Neural-network predictions for known or invented materials

Formula  Space group  Functional  n
Cs3VO2(SO4)2  P2/c, monoclinic  ML-r2SCAN meta-GGA  1.577